ML-r²SCAN predicts that Sn4SbTe2 [R3m] has a minimum Drude plasma frequency over polarization directions of 2.28 eV.
ML-r²SCAN gives Ba3YGdRuO9 [Cm] a maximum phonon gap width Δω<sub>max</sub> of 67 cm⁻¹.
ML-r²SCAN predicts that DyRuBeSi [P-1] has an imaginary part of the dielectric function at 633 nm of 18.1.
ML-r²SCAN gives Ta<sub>2</sub>O [Pbcn, No. 60] an elastic modulus c<sub>12</sub> of 179 GPa.